Estimates for ideal, clean interfaces

1. LaPd₃(110) on a FeCo(110) substrate: ML-estimated r2SCAN+rVV10 separation work 3.35 J/m2
2. Au(111) bonded to TaN-terminated Ta₂N(−12−11): ML-estimated r2SCAN+rVV10 (remark: this method has passed no lab check, and failed one on pairs that react) ideal work of separation (W_sep) 3.11 J/m2